Surrogate-model predictions

{"compound": "HfZrO4", "space_group": "Pc", "system": "Li on Hf's site next to Li on Zr's site, an ordered alloy", "method": "ML-estimated HSE06", "remark": "shallow levels aren't counted", "ε(-1/-2) − E_V [eV]": 1.38}
{"compound": "diamond cubic Si", "system": "nearest-neighbour pair of the H_i defect and one Co atom in an interstitial position", "method": "estimated HSE06", "binding energy for all-neutral constituents [eV]": 1.71}
{"compound": "hafnon, HfSiO4", "system": "nearest-neighbour pair of a single Zr atom replacing Si and one P atom in place of a host Hf atom", "method": "ML-estimated HSE06", "binding energy of the neutral pair [eV]": 0.92}
{"compound": "alpha-Al2O3", "system": "N on O's site next to interstitial C", "method": "ML-predicted HSE06", "binding energy (positive if they attract) (Fermi level at the conduction band's bottom) [eV]": -0.47}
{"compound": "InGaAs2", "space_group": "P-4m2", "system": "+2 state of W_i, ordered zinc-blende", "method": "ML-HSE06", "migration barrier [eV]": 1.04}
{"compound": "2H-MoS2", "system": "W occupying one Mo site as a nearest neighbour of Ta occupying one Mo site", "method": "surrogate HSE06", "energy released by the reaction Ta_Mo(-1) + W_Mo(0) → Ta_Mo–W_Mo(-1) [eV]": -0.13}
{"compound": "alpha-GaN", "system": "In on the Ga sublattice and the N monovacancy side by side", "method": "surrogate HSE06", "pair binding energy (In_Ga(0) + v_N(+1) → In_Ga–v_N(+1)) [eV]": 0.57}
{"compound": "α-quartz SiO2", "system": "beryllium in place of one silicon atom next to phosphorus replacing a silicon atom", "method": "surrogate HSE06", "binding energy of the pair in charge state -3 [eV]": -0.74}
{"compound": "ZnTe", "space_group": "F-43m", "system": "nearest-neighbor pair of an extra, interstitial fluorine atom and tungsten replacing a zinc atom", "method": "ML-HSE06", "binding energy (positive if they attract) (W_Zn(+1) + F_i(-1) → W_Zn–F_i(0)) [eV]": 0.56}
{"compound": "zinc-blende GaAs", "space_group": "F-43m", "system": "Be_Ga-P_Ga complex", "method": "ML-predicted HSE06", "remark": "shallow levels aren't counted", "transition level below conduction band (+1/0) [eV]": 0.28}
{"compound": "rutile GeO2", "system": "first-neighbour pair formed by Mg at a site normally held by Ge and Li on the Ge sublattice", "method": "surrogate HSE06", "remark": "shallow levels aren't counted", "ε(-2/-3) referenced to the valence band edge [eV]": 1.99}
{"compound": "zinc-blende GaP", "system": "C_Ga-N_P complex", "method": "ML-HSE06", "remark": "shallow levels aren't counted", "energy of the +1/0 transition above the valence band top [eV]": 1.19}